Estimates, from a fitted model

compound | ML-estimated thermal conductivity [W/m·K]
Cr2VCu 16.7
Ga0.99Si0.01Se 12.8
Eu3Zn21.98O0.02 20.0
GeS3Tl2 (P-1, #2) 0.60
Ag2In2Se3S 0.64
FeP3 17.7
MnSnBiS3F 0.81
Se3Cu2H10Ru2O20 1.88
KY(WSe4)2 1.24
CuCo1.04Sn0.96S4 2.06
Mg3Si2Te6 1.94
NbCu3Se0.83S3.17 2.96
Ba0.34Sr0.66SnO3 3.41
PrS2SbO 1.71
Mg2Ge0.81Si0.19 3.91
GaBMoO6 3.88